Surrogate-model predictions

Q: What does ML-estimated HSE06 give for a chromium interstitial defect next to a substitutional nitrogen atom in silicon?
A: The binding energy of the complex ((N_Si-Cr_i) (q = +1) formed from N_Si (q = 0) + Cr_i (q = +1), isolated defects minus complex) is 1.19 eV.

Q: What does estimated HSE06 give for an yttrium dopant on a titanium site next to an aluminum dopant on a strontium site in tetragonal strontium titanate?
A: The binding energy of the complex (neutral defects, isolated defects minus complex) is 3.24 eV.

Task: estimate the ML-estimated HSE06 result for a vanadium interstitial defect next to a fluorine dopant on an oxygen site in hafnium oxide (Pca2_1).
Answer: binding energy of the complex ((F_O-vanadium_i) (q = -1) formed from F_O (q = +1) + vanadium_i (q = -2), isolated defects minus complex) 0.69 eV

Task: estimate the ML-predicted HSE06 result for Ga on Hf's site next to interstitial K in HfZrO4 (Pc) (an ordered alloy).
Answer: binding energy of the complex (neutral defects, isolated defects minus complex) 5.29 eV

Q: What does surrogate HSE06 give for Al on Zn's site next to Mo on Zn's site in wurtzite ZnO (P63mc)?
A: The binding energy of the complex ((Al_Zn-Mo_Zn) (q = +4) formed from Al_Zn (q = +1) + Mo_Zn (q = +3), isolated defects minus complex) is -1.41 eV.

Task: estimate the ML-estimated HSE06 result for a rhenium dopant on a carbon site next to a magnesium dopant on a silicon site in 4H-silicon carbide.
Answer: binding energy of the complex (neutral defects, isolated defects minus complex) 5.03 eV

Q: What does surrogate HSE06 give for C on N's site next to interstitial Ni in wurtzite AlN (P63mc) (remark: shallow levels aren't counted)?
A: The E(0/+1) - E_VBM is 2.08 eV.

Q: What does surrogate HSE06 give for migration of the manganese interstitial in disilicon dinitride oxide (Cmc2_1) (orthorhombic, neutral charge state)?
A: The migration barrier is 0.41 eV.

Task: estimate the ML-estimated r²SCAN result for Co migration by the interstitial mechanism in AlAs (F-43m) (zinc-blende, charge +2).
Answer: migration barrier 0.66 eV

Q: What does ML-predicted r²SCAN give for Va_O-mediated Se_O diffusion in zirconia (P4_2/nmc) (tetragonal, neutral charge state)?
A: The migration barrier is 2.97 eV.

Q: What does ML-predicted HSE06 give for a scandium dopant on an indium site next to a scandium dopant on an indium site in IGZO (P2/m) (an ordered alloy) (remark: shallow levels aren't counted)?
A: The E(0/+1) - E_VBM is 0.11 eV.

Q: What does surrogate HSE06 give for a zirconium dopant on a lanthanum site next to a selenium dopant on an oxygen site in rhombohedral lanthanum aluminate (R-3c)?
A: The binding energy of the complex ((Se_O-Zr_La) (q = +1) formed from Se_O (q = 0) + Zr_La (q = +1), isolated defects minus complex) is 0.51 eV.

Q: What does ML-r²SCAN give for migration of the palladium interstitial in tungsten diselenide (P6_3/mmc) (bulk 2H, neutral charge state)?
A: The migration barrier is 1.05 eV.

Q: What does surrogate HSE06 give for Y on Sc's site next to a vacancy of O in cubic Sc2O3 (Ia-3)?
A: The binding energy of the complex ((Y_Sc-Va_O) (q = -1) formed from Y_Sc (q = 0) + Va_O (q = -1), isolated defects minus complex) is 0.23 eV.

Task: estimate the ML-predicted HSE06 result for N on As's site next to interstitial Be in CuAu-I ordered InGaAs2 (P-4m2) (an ordered alloy).
Answer: binding energy of the complex (Fermi level in the middle of the gap, isolated defects minus complex) 0.3 eV

Q: What does ML-HSE06 give for a sodium interstitial defect next to a hydrogen interstitial defect in gallium phosphide?
A: The binding energy of the complex (Fermi level at the conduction band minimum, isolated defects minus complex) is 0.85 eV.

Q: What does estimated HSE06 give for a tellurium dopant on an oxygen site next to a carbon dopant on an oxygen site in hafnium silicate (I4_1/amd)?
A: The binding energy of the complex ((C_O-Te_O) (q = -2) formed from C_O (q = -2) + Te_O (q = 0), isolated defects minus complex) is 0.93 eV.

Q: What does ML-estimated HSE06 give for a lithium interstitial defect next to a titanium dopant on an aluminum site in alpha-alumina (R-3c)?
A: The binding energy of the complex ((Ti_Al-Li_i) (q = 0) formed from Ti_Al (q = -1) + Li_i (q = +1), isolated defects minus complex) is 0.95 eV.

Task: estimate the ML-estimated HSE06 result for a selenium dopant on an oxygen site next to a gallium dopant on a silicon site in alpha-quartz silica (remark: shallow levels aren't counted).
Answer: E(0/+1) - E_VBM 2.25 eV

Task: estimate the ML-HSE06 result for Cl on Te's site next to Li on Zn's site in ZnTe (F-43m).
Answer: binding energy of the complex (Fermi level at the valence band maximum, isolated defects minus complex) 0.86 eV

Q: What does ML-HSE06 give for Ca on Si's site next to Ta on Si's site in β-Si3N4 (P63/m) (remark: shallow levels aren't counted)?
A: The E(-1/0) - E_VBM is 1.34 eV.

Q: What does estimated HSE06 give for an iron dopant on a cadmium site next to a chlorine dopant on a tellurium site in cadmium telluride?
A: The binding energy of the complex (Fermi level at the valence band maximum, isolated defects minus complex) is 0.17 eV.

Task: estimate the ML-estimated HSE06 result for a lithium dopant on a gallium site next to an arsenic dopant on a gallium site in beta-gallium oxide (remark: shallow levels aren't counted).
Answer: E(-2/0) - E_VBM 3.76 eV

Q: What does ML-predicted HSE06 give for migration of the chromium interstitial in boron nitride (F-43m) (zinc-blende, 1+ charge state)?
A: The migration barrier is 1.81 eV.